{"compound": "CaMgPO3N", "space_group": "Pnma", "method": "ML-r²SCAN", "electronic dielectric constant": 3.1}
{"compound": "K2SrBe2F8", "space_group": "R-3m", "method": "ML-HSE06", "electronic dielectric constant": 2.0}
{"compound": "AgBi2SbTe2", "space_group": "I-4m2", "method": "ML-r²SCAN", "r2SCAN electronic dielectric constant": 31}
{"compound": "Ba2LaV3CdO12", "space_group": "P2", "method": "ML-r2SCAN and HSE06", "electronic dielectric constant": 3.6}
{"compound": "Sn2BiTe2AsSe9", "space_group": "Pnma", "method": "ML-HSE06", "electronic dielectric constant": 12}
{"compound": "FeGeMoO6", "space_group": "P42nm", "method": "ML-HSE06", "electronic dielectric constant": 5.9}
{"compound": "MgFeScO4", "space_group": "Cm", "method": "ML-HSE06, on the structure from r2SCAN", "electronic dielectric constant": 4.0}
{"compound": "Li4BaN2", "space_group": "I4_1/amd", "method": "ML-r²SCAN", "electronic dielectric constant": 5.9}
{"compound": "MnI2", "space_group": "P4_2/mnm", "method": "ML-HSE06", "electronic dielectric constant": 4.6}
{"compound": "BaW2O4(PO4)2", "space_group": "P21/c", "method": "ML-r²SCAN", "electronic dielectric constant": 3.3}
{"compound": "CsPbIO6", "space_group": "P6322", "method": "ML-r²SCAN", "electronic dielectric constant": 3.3}
{"compound": "Ca3SiAs4", "space_group": "Pnma", "method": "ML-r²SCAN", "r2SCAN electronic dielectric constant": 11}
{"compound": "KRb2Ba3Na3O6", "space_group": "P21/m", "method": "ML-r²SCAN", "r2SCAN electronic dielectric constant": 3.4}
{"compound": "Al(OH)3", "space_group": "P2_1/c", "method": "ML-r²SCAN", "electronic dielectric constant": 2.5}
{"compound": "CaBi3O(PO4)3", "space_group": "P2_1/m", "method": "ML-HSE06", "electronic dielectric constant": 3.6}
{"compound": "MgBeGe2O6", "space_group": "C2/c", "method": "ML-HSE06", "electronic dielectric constant": 3.1}